crystal & symmetry & method & rigidity modulus [GPa] \\
\hline
rhombohedral Li7N2Cl & R-3m, No. 166 & ML-DFT-r2SCAN & 33.3 \\
orthorhombic ScRuAlSi & Pmma, No. 51 & ML-DFT-r2SCAN & 72 \\